A fitted model's guesses for materials that may not exist (not first-principles results).

ML-r2SCAN gives Mg$_{4}$Pt$_{2}$Sr [P4$_{2}$/mnm] an elastic constant (C13) of 49 GPa. ML-r2SCAN predicts that Li$_{2}$Na$_{5}$Te$_{2}$ [P4/nmm] has an elastic constant (C13) of 7 GPa. ML-r2SCAN predicts that Nb$_{3}$Pt$_{2}$Sc$_{2}$Y [Amm2] has an elastic constant (C13) of 96 GPa. ML-r2SCAN gives O$_{6}$Sr$_{3}$Te [R-3] an elastic constant (C13) of 73 GPa. ML-r2SCAN predicts that Lu2CrBiRu2Se12 [Imm2] has an elastic constant (C13) of 38 GPa. ML-r2SCAN predicts that Ni10Co3Si3 [P-62m] has an elastic constant (C13) of 141 GPa. ML-r2SCAN gives CuPt$_{2}$ [Pnnm] an elastic constant (C13) of 177 GPa. ML-r2SCAN predicts that Ti4MnSiN2 [P-6m2] has an elastic constant (C13) of 97 GPa. ML-r2SCAN+rVV10 predicts that Cs$_{3}$Se$_{4}$Ta [Pnma] has an elastic constant (C13) of 12 GPa. ML-r2SCAN gives K3Tm2NbW4O19 [P63/mmc] an elastic constant (C13) of 52 GPa. ML-r2SCAN gives AlOsRu$_{2}$ [P4/mmm] an elastic constant (C13) of 207 GPa. ML-r2SCAN predicts that Ba4ZnRh5 [C2/m] has an elastic constant (C13) of 31 GPa. ML-r2SCAN predicts that Cr$_{3}$Fe$_{3}$Rh$_{5}$Sn [Amm2] has an elastic constant (C13) of 132 GPa. ML-r2SCAN predicts that Rh$_{8}$Si [I4/mmm] has an elastic constant (C13) of 214 GPa. ML-r2SCAN gives Co$_{2}$HfZn$_{5}$ [I4/mmm] an elastic constant (C13) of 107 GPa. ML-r2SCAN gives As$_{2}$C$_{2}$Mo$_{3}$Ti [P3m1] an elastic constant (C13) of 172 GPa. ML-r2SCAN predicts that PbCu2F11 [I4/mcm] has an elastic constant (C13) of 32 GPa. ML-r2SCAN+rVV10 predicts that Bi$_{2}$Ca$_{2}$Mg$_{2}$O [I4/mmm] has an elastic constant (C13) of 25 GPa. ML-r2SCAN+rVV10 gives C$_{14}$H$_{9}$IN$_{4}$O$_{2}$ [P2$_{1}$] an elastic constant (C13) of 10 GPa. ML-r2SCAN gives Mn2GeSnO6 [R3] an elastic constant (C13) of 117 GPa. ML-r2SCAN predicts that Al$_{9}$Co$_{2}$Fe$_{4}$HfLa [P4/nmm] has an elastic constant (C13) of 65 GPa. ML-r2SCAN+rVV10 predicts that Fr6Na3In2GaCl18 [C2/c] has an elastic constant (C13) of 14 GPa. ML-r2SCAN predicts that Ca11Bi9Mo3WN3 [P1] has an elastic constant (C13) of 26 GPa. ML-r2SCAN predicts that BaRhSi$_{2}$Sn [I4mm] has an elastic constant (C13) of 55 GPa. ML-r2SCAN gives B$_{4}$MgS$_{7}$ [Pmn2$_{1}$] an elastic constant (C13) of 30 GPa. ML-r2SCAN gives Cr$_{6}$NiS$_{8}$ [R-3] an elastic constant (C13) of 36 GPa. ML-r2SCAN predicts that Ag$_{3}$Ni$_{2}$Si$_{4}$ [C2/m] has an elastic constant (C13) of 88 GPa. ML-r2SCAN predicts that Al$_{2}$O$_{12}$P$_{3}$ [R-3] has an elastic constant (C13) of 37 GPa. ML-r2SCAN predicts that CuGe$_{6}$Y$_{2}$ [C2/m] has an elastic constant (C13) of 51 GPa. ML-r2SCAN predicts that Cu$_{2}$PtRu$_{6}$Sc$_{6}$Sn$_{2}$ [P-1] has an elastic constant (C13) of 110 GPa. ML-r2SCAN gives Mo5Pd2Ir [I4/mmm] an elastic constant (C13) of 190 GPa. ML-r2SCAN gives AuCoLaP$_{2}$ [I-4m2] an elastic constant (C13) of 84 GPa.